{"formula": "lithium hexahydroxostannate", "sg": "P21/c", "xc": "ML-PBEsol", "bulk modulus B0 [GPa]": 42.0}
{"formula": "Cs4CdHg2As3P", "sg": "R3m", "xc": "ML-r2SCAN+rVV10", "static relative permittivity": 10.9}